Estimates, from a fitted model

Columns: ML-estimated heat of formation [eV/atom]; ML-estimated atomic volume Ω [Å³]; ML-estimated modulus of compression [GPa]; ML-estimated thermal conductivity κ [W/m·K]; ML-estimated linear thermal expansion coefficient [10⁻⁶/K]
rubidium neodymium bismuth iodide Rb3NdBiI9 | -1.3 45.2 12.4 0.244 32.2
MgLi8Cl2O4 | -2.2 11.21 62 4.30 22.4
In0.5Pd1.5 | -0.48 15.71 157 56 13.5
KNd2HO3 | -2.8 15.86 76 1.94 14.7
RbBrCl2 | -1.2 32.2 9.9 0.56 48.1
Ba3V1.92As0.08O8 | -3.1 16.07 69 1.83 15.6
GaClO | -1.9 18.45 31.6 6.4 15.5
cubic barium nitride Ba3N2 (Ia-3, cubic) | -0.66 27.7 38.6 1.11 16.4
intermetallic La5Bi3 | -1.0 33.5 54 2.39 13.1
intermetallic AgCuHfNa | -0.02 18.61 75 30.5 19.6
HoIO | -3.0 23.5 41.4 3.09 17.5
silver arsenide Ag3As | 0.03 17.70 86 20.9 22.5
indium oxide In3O | -0.61 21.4 52 14.9 18.8
BaLuH5 | -0.61 12.37 45.8 2.89 14.8
intermetallic ScMg3 | -0.10 22.6 46.7 48.0 19.2
intermetallic CuRu | 0.17 12.82 210 47.8 10.3
tetragonal cesium gadolinium fluoride Cs3GdF6 (I4/mmm, tetragonal) | -3.5 24.0 27.0 1.07 24.8
lutetium cadmium bromide Lu3CdBr11 | -1.9 31.9 18.7 0.72 23.5
strontium praseodymium oxide Sr3Pr2O6 | -3.3 16.84 98 1.47 12.2
aluminum copper nickel chloride Al2CuNiCl10 | -1.4 24.5 14.6 1.15 22.1
K2CoH2I4Cl2 | -1.0 29.5 13.8 0.63 29.7
orthorhombic InSTb (Pnma, orthorhombic) | -1.5 23.8 66 13.1 14.2
CoC4S2N5 | 0.31 17.64 16.1 3.22 17.2
intermetallic MnAl2 | -0.22 14.20 97 18.9 15.3
zirconium oxide ZrO3 | -2.9 11.56 141 6.9 8.5
KCrC2O6 | -1.9 11.97 55 3.22 18.0
OsAsO | -0.70 13.33 217 14.4 6.5
H2CO3 | -1.2 9.91 11.3 2.60 39.0
neodymium silver germanide NdAgGe | -0.69 21.8 84 1.95 13.6
NiB2Se4 | -0.34 17.40 53 6.1 11.6
europium bromide EuBr3 | -2.0 30.1 23.8 1.14 23.7
MgP6WO19 | -2.4 13.25 46.0 3.16 11.3